Estimates for ideal, clean interfaces

According to estimated r2SCAN+rVV10, tetragonal Ga₂Te₅(101) with an orthorhombic SrSn(111) overlayer (remark: this method failed a lab check: work of separation) has a work of separation W_sep of 1.15 J m⁻².

At the estimated r2SCAN+rVV10 level, rhombohedral FeBO₃(101̄1) with a trigonal Ti₆O(101̄0) overlayer (remark: this method failed a lab check: work of separation) shows a work of separation W_sep of 3.24 J m⁻².